# Values estimated by a neural network for possibly hypothetical materials (not first-principles results)

At the ML-HSE06 level, C₁₀H₈AgCuN₅O₈ [P-1] shows a predicted lowest direct bandgap of 3.3 eV.

According to ML-HSE06, NbBiO₄ [C2/c] has a predicted lowest direct bandgap of 3.9 eV.

According to ML-r2SCAN+rVV10, InP₁₅ [P-1] has a predicted lowest direct bandgap of 1.2 eV.

At the ML-HSE06 level, Sr2CoGe2O7 [P-421m] shows a predicted lowest direct bandgap of 3.6 eV.

At the ML-r2SCAN level, Rb₃AsO₄ [P6₃] shows a predicted lowest direct bandgap of 4.0 eV.

According to ML-r2SCAN, YBiGeO5 [Pbca] has a predicted lowest direct bandgap of 4.0 eV.

According to ML-r2SCAN+rVV10, Ca6Sb2PCl3 [Ibca] has a predicted lowest direct bandgap of 1.4 eV.

At the ML-r2SCAN+U level, VHfS₃ [Cmcm] shows a predicted lowest direct bandgap of 0.8 eV.

At the ML-HSE06 level, LiNpClF4 [C2/m] shows a predicted lowest direct bandgap of 3.6 eV.

At the ML-HSE06 level, CaSn4O10 [P4/nnc] shows a predicted lowest direct bandgap of 2.5 eV.

According to ML-r2SCAN+rVV10, Ti₂Ba₃Si₂Te₂O₁₇ [Pmc2₁] has a predicted lowest direct bandgap of 3.2 eV.

At the ML-r2SCAN level, LiYN₄H₈ [Cc] shows a predicted lowest direct bandgap of 3.7 eV.